Estimates, from a fitted model

Table. ML-estimated shear modulus [GPa].
Cd2Si 33.3
Ti₂La₆Se₈O₅ 31.2
Pt₀.₇Rh₀.₃ 90
EuAlCo₄ 50
Ho₅Co₄Ni₁₄ 59
ErBr1.86Al4.34 30.9
Nd₃Mg₄Fe₃ 19.9
Ni₄Sb₉.₄₈Sn₂.₅₂ 40.3
ZrTaV 32.8
Al(FeZr)₂ (No. 65) 58
BIrAg 60
CeGa₂Ni₂ 32.7
Ba₂ScInTe₅ 16.9
Ba₀.₄₂Ni₄Sb₇.₉Si₄.₁ 46.9
FeZnSn 40.0
Ti₃Si₀.₅₄Ge₀.₄₆C₂ 134